Estimated by a model fitted to DFT

ZrAl₃(101)/Sr₂NBr(101̄4) stack / estimated r2SCAN+rVV10 (remark: this method failed a lab check: work of separation) / ideal work of separation (W_sep): 1.41 J m-2
KN₃(112)/ZnSe(100) stack / estimated r2SCAN+rVV10 / ideal work of separation (W_sep): 0.54 J m-2
MoGe₂(001)/Ru(101̄0) stack / estimated r2SCAN+rVV10 / ideal work of separation (W_sep): 4.47 J m-2
TiC(100)/Fe₃Al(100) stack / estimated r2SCAN+rVV10 / ideal work of separation (W_sep): 3.6 J m-2
P-6m2 WN(0001) on P41212 TeO2(110) / estimated r2SCAN+rVV10 (remark: this method failed a lab check: work of separation) / ideal work of separation (W_sep): 3.59 J m-2
P63/mmc Ta4AlC3(0001) on R-3m RbDyO2(0001) / estimated r2SCAN+rVV10 (remark: this method failed a lab check: work of separation) / ideal work of separation (W_sep): 0.48 J m-2
I4/mmm VNi3(001) on I4/mcm Co2B(110) / estimated r2SCAN+rVV10 / ideal work of separation (W_sep): 5.46 J m-2
CaSO₄(010)/SnTe(100) stack / estimated r2SCAN+rVV10 / ideal work of separation (W_sep): 0.23 J m-2
V₃Sb(110)/VNi₃(112) stack / estimated r2SCAN+rVV10 / ideal work of separation (W_sep): 4.86 J m-2
Ce(111) on wurtzite-type BeO(112̄0) / estimated r2SCAN+rVV10 (remark: this method failed a lab check: a work of adhesion's change between two substrates) / separation work: 1.06 J m-2
ZnPdF₆(0001)/SeO₂(100) stack / estimated r2SCAN+rVV10 / ideal work of separation (W_sep): 0.16 J m-2
Ta₂Te₃(201̄)/Na₂HgO₂(001) stack / estimated r2SCAN+rVV10 (remark: this method failed a lab check: work of separation) / ideal work of separation (W_sep): 0.26 J m-2
I4/mmm Ba2ZnN2(101) on I41/amd ThCl4(101) / estimated r2SCAN+rVV10 / ideal work of separation (W_sep): 0.42 J m-2
Cu₃Au(110)/ScTaO₄(110) stack / estimated r2SCAN+rVV10 (remark: this method failed a lab check: work of separation) / ideal work of separation (W_sep): 1.14 J m-2
Au(111)/Na(110) stack / estimated r2SCAN+rVV10 / ideal work of separation (W_sep): 1.66 J m-2
P63/mmc Nd(0001) on Fm-3m Ir2P(110) / estimated r2SCAN+rVV10 / ideal work of separation (W_sep): 3.91 J m-2